Output of a DFT surrogate for known or invented materials (not simulated directly)

ML-r2SCAN+rVV10 with HSE06 band edges predicts that hexagonal Zr(0001) on orthorhombic BaZnF4(110), lattice match 3 (remark: this method failed a lab check) has a ΦBn of 1.67 eV.
ML-r2SCAN+rVV10 with HSE06 band edges predicts that I41md TaP(001) on R-3 ZnSnF6(01-12) (remark: this method failed a lab check) has a ΦBn of 0.50 eV.
ML-r2SCAN+rVV10 with HSE06 band edges gives rutile-type RuO2(100) on monoclinic MgV2O6(201) (remark: this method failed a lab check) a ΦBn of 1.16 eV.
ML-r2SCAN+rVV10 with HSE06 band edges predicts that hcp Er(0001) on cubic BaSe(100) (remark: this method failed a lab check; 4f levels left out) has a ΦBn of 0.06 eV.